{"compound": "La2RhGe3", "space_group": "Fmmm", "method": "ML-DFT-r2SCAN", "R(650 nm) [%]": 48.6}
{"compound": "Os4Ir5", "space_group": "I4/mmm", "method": "ML-DFT-r2SCAN", "R(650 nm) [%]": 68.5}
{"compound": "La₄RaSe₅", "space_group": "I4/m", "method": "ML-r2SCAN+rVV10", "R(650 nm) [%]": 29.0}
{"compound": "CPtSnZr", "space_group": "F4̄3m", "method": "ML-DFT-r2SCAN", "R(650 nm) [%]": 48.9}
{"compound": "Ta4RhN2As", "space_group": "P-6m2", "method": "ML-DFT-r2SCAN", "R(650 nm) [%]": 57.5}
{"compound": "CaIn₆Pd₄Pt₁₅", "space_group": "Pmmm", "method": "ML-DFT-r2SCAN", "R(650 nm) [%]": 64.5}
{"compound": "Au₄CaGe₃La₂", "space_group": "P2/c", "method": "ML-DFT-r2SCAN", "R(650 nm) [%]": 50.0}
{"compound": "InIr₄Mo", "space_group": "P4₁22", "method": "ML-DFT-r2SCAN", "R(650 nm) [%]": 63.8}